* amorphous Al2O3-SiO2-Ta2O5 (molar ratio 54.9:36.1:9): ML-r2SCAN (remark: a learned potential made the glass) formation energy -3.05 eV/atom
* amorphous TiO2-SiO2-Ta2O5 (molar ratio 67:29.9:3.1): ML-r2SCAN (remark: a learned potential made the glass) formation energy -2.90 eV/atom
* amorphous Si0.9Sc0.1O1.47N0.32: ML-r2SCAN (remark: a learned potential made the glass) formation energy -2.58 eV/atom
* amorphous Si0.49Al0.3La0.21O0.89N0.57: ML-r2SCAN (remark: a learned potential made the glass) formation energy -2.39 eV/atom
* amorphous Si0.59Sc0.38Ta0.03O1.17N0.43: ML-r2SCAN (remark: a learned potential made the glass) formation energy -2.63 eV/atom
* amorphous S72Ge13Si9Ga6: ML-r2SCAN+D3 (remark: a learned potential made the glass) formation energy -0.34 eV/atom
* amorphous Si0.72Mg0.28O1.05N0.45: ML-r2SCAN (remark: a learned potential made the glass) formation energy -2.29 eV/atom
* amorphous Ge25Se50Te25: ML-r2SCAN+D3 (remark: a learned potential made the glass) formation energy -0.09 eV/atom
* amorphous Se49Sb26S13Si12: ML-r2SCAN+D3 (remark: a learned potential made the glass) formation energy -0.29 eV/atom
* amorphous Si0.39Al0.31Ta0.3O1.45N0.36: ML-r2SCAN (remark: a learned potential made the glass) formation energy -2.53 eV/atom
* amorphous Al46Ge41Y13 oxynitride with 5% N: ML-r2SCAN (remark: a learned potential made the glass) formation energy -2.67 eV/atom
* amorphous As77Mg12Ba11 oxide: ML-r2SCAN (remark: a learned potential made the glass) formation energy -2.08 eV/atom
* amorphous Ge30Si6Sb11Se53: ML-r2SCAN+D3 (remark: a learned potential made the glass) formation energy -0.16 eV/atom
* amorphous Ge94Y6 oxide: ML-r2SCAN (remark: a learned potential made the glass) formation energy -2.17 eV/atom
* amorphous Al0.51Si0.43Y0.06O1.54N0.12: ML-r2SCAN (remark: a learned potential made the glass) formation energy -2.91 eV/atom
* amorphous Ta58Si27La15 oxynitride with 16% N: ML-r2SCAN (remark: a learned potential made the glass) formation energy -2.73 eV/atom
* amorphous Si0.7Mg0.3O0.96N0.49: ML-r2SCAN (remark: a learned potential made the glass) formation energy -2.22 eV/atom
* amorphous Al2O3-doped SiO2 (2 mol% Al2O3): ML-r2SCAN (remark: a learned potential made the glass) formation energy -2.92 eV/atom
* amorphous As35Si16Te26Sb23: ML-r2SCAN+D3 (remark: a learned potential made the glass) formation energy 0.06 eV/atom
* amorphous Te66Ge23As11: ML-r2SCAN+D3 (remark: a learned potential made the glass) formation energy 0.08 eV/atom
* amorphous Ga45Se27Te25Ge3: ML-r2SCAN+D3 (remark: a learned potential made the glass) formation energy -0.43 eV/atom
* amorphous Te0.75Y0.25O1.1N0.52: ML-r2SCAN (remark: a learned potential made the glass) formation energy -1.47 eV/atom
* amorphous Te58Ge36Si6: ML-r2SCAN+D3 (remark: a learned potential made the glass) formation energy 0.05 eV/atom
* amorphous SiO2-La2O3-Sc2O3 (molar ratio 63:30.1:6.8): ML-r2SCAN (remark: a learned potential made the glass) formation energy -3.40 eV/atom